A fitted model's guesses for known or invented materials (not first-principles results)

[ML-r²SCAN with HSE06 band edges] Ca4Si2O7F2 (P21/c), P on F's site (remark: further charges may be stable): acceptor ionization energy (0/1-) = 3.51 eV
[ML-HSE06 hybrid DFT] TiTa₂O₇ (No. 119), vanadium on the Ti site (remark: further charges may be stable): acceptor ionization energy (0/1-) = 2.55 eV
[ML-HSE06 hybrid DFT] BaSm2GeO5 (P4/mbm), Zr on Sm's site (remark: further charges may be stable; 4f levels left out): acceptor ionization energy (0/1-) = 3.17 eV
[ML-r²SCAN with HSE06 band edges] MgBeSe₂ (No. 122), As on the Se site (As_Se) (remark: further charges may be stable): acceptor ionization energy (0/1-) = 1.59 eV
[ML-DD-RSH-CAM] La₂Ag₂O₂TeSe (No. 99), F on the O site (F_O) (remark: further charges may be stable): acceptor ionization energy (0/1-) = 2.51 eV
[ML-HSE06 hybrid DFT] C₅H₆O₆U (No. 14), C self-interstitial (Cᵢ) (remark: further charges may be stable): acceptor ionization energy (0/1-) = 3.58 eV
[ML-r²SCAN+rVV10 with HSE06 band edges] InGeSe (No. 166), As on the Se site (As_Se) (remark: further charges may be stable): acceptor ionization energy (0/1-) = 0.01 eV
[ML-HSE06 hybrid DFT] Ga4Sb3As (I-42m), Mn on Ga's site (remark: further charges may be stable): acceptor ionization energy (0/1-) = 0.04 eV